Neural-network predictions for possibly hypothetical materials (not first-principles results).

With ML-GW (G₀W₀@r2SCAN), we obtain for CdCl₂ (P-3m1, no. 164) a predicted least direct gap of 6.40 eV. Calculations on LiTe3 (P21) with ML-r2SCAN+rVV10 yield a predicted least direct gap of 0.46 eV. Calculations on CsTlPd₂Cl₆ (Pnma, no. 62) with ML-HSE06 hybrid DFT yield a predicted least direct gap of 2.23 eV. With ML-HSE06 hybrid DFT, we obtain for ordered Ba₀.₅Ca₀.₅O₂ (P2₁/c, no. 14) a predicted least direct gap of 4.80 eV. Calculations on Ba5PtO6 (P213) with ML-r2SCAN meta-GGA yield a predicted least direct gap of 2.42 eV. Calculations on ScAsN2 (R3m) with ML-HSE06 hybrid DFT yield a predicted least direct gap of 2.64 eV. With ML-HSE06 hybrid DFT, we obtain for Th₄GeSe₆ (Cc, no. 9) a predicted least direct gap of 0.75 eV. Calculations on KPCl₆ (P2₁/c, no. 14) with ML-r2SCAN+rVV10 yield a predicted least direct gap of 2.64 eV. Calculations on BaAl₂Te₂O₈ (P-3, no. 147) with ML-r2SCAN meta-GGA yield a predicted least direct gap of 4.46 eV. Calculations on SrBi15Ti12O48 (P1) with ML-r2SCAN meta-GGA yield a predicted least direct gap of 0.51 eV. With ML-r2SCAN+rVV10, we obtain for MgBe14CoPC5N6 (Pmn21) a predicted least direct gap of 0.86 eV. With ML-HSE06 hybrid DFT, we obtain for InSb3(VO4)6 (Pc) a predicted least direct gap of 4.01 eV. With ML-r2SCAN meta-GGA, we obtain for Th₂COTe (P3m1, no. 156) a predicted least direct gap of 1.21 eV. Calculations on SrTaSnN₃ (Pmc2₁, no. 26) with ML-HSE06 hybrid DFT yield a predicted least direct gap of 2.41 eV. With ML-GW (G₀W₀@r2SCAN), we obtain for Bi₂MoO₆ (C2/c, no. 15) a predicted least direct gap of 3.43 eV. Calculations on ordered TiTl₂Ag₂Te₃.₅S₀.₅ (Pnnm, no. 58) with ML-r2SCAN+rVV10 yield a predicted least direct gap of 1.08 eV. With ML-HSE06 hybrid DFT, we obtain for CsAlMo₂O₈ (P-3m1, no. 164) a predicted least direct gap of 5.59 eV. With ML-HSE06 hybrid DFT, we obtain for MgZn₂TeSe₂ (Cmc2₁, no. 36) a predicted least direct gap of 2.72 eV. With ML-r2SCAN+rVV10, we obtain for C₁₆H₁₄I₂N₂ (P2₁/c, no. 14) a predicted least direct gap of 3.12 eV. With ML-HSE06 hybrid DFT, we obtain for C14H28Cd2Te20 (P-1) a predicted least direct gap of 1.70 eV. Calculations on V₃Sb(PO₄)₆ (P1, no. 1) with ML-HSE06 hybrid DFT yield a predicted least direct gap of 1.97 eV. Calculations on LiSrZnAlO₄ (I-4, no. 82) with ML-r2SCANh yield a predicted least direct gap of 5.10 eV. With ML-HSE06 hybrid DFT, we obtain for Cr₉(PO₄)₈ (P-1, no. 2) a predicted least direct gap of 2.21 eV. Calculations on Cd2SnGeP4 (I-4) with ML-GW (G₀W₀@r2SCAN) yield a predicted least direct gap of 1.40 eV. With ML-HSE06 hybrid DFT, we obtain for CaMgSi₄O₁₀ (P4/ncc, no. 130) a predicted least direct gap of 6.64 eV. With ML-HSE06 hybrid DFT, we obtain for PtVO₄ (I-4, no. 82) a predicted least direct gap of 2.13 eV. With ML-r2SCAN meta-GGA, we obtain for Y₃Sc₂Ge₁₂N₁₉ (Pnma, no. 62) a predicted least direct gap of 1.72 eV. With ML-r2SCAN meta-GGA, we obtain for Ca₂PtReO₆ (P2₁/c, no. 14) a predicted least direct gap of 0.62 eV. With ML-HSE06 hybrid DFT, we obtain for SbB₃O₆ (C222₁, no. 20) a predicted least direct gap of 5.91 eV. With ML-HSE06 hybrid DFT, we obtain for HfTiO4 (P1) a predicted least direct gap of 4.72 eV. With ML-HSE06 hybrid DFT, we obtain for Mg₂TaN₃ (Cmcm, no. 63) a predicted least direct gap of 2.28 eV. Calculations on RbV₂HS₂O₁₁ (R3m, no. 160) with ML-HSE06 hybrid DFT yield a predicted least direct gap of 3.28 eV.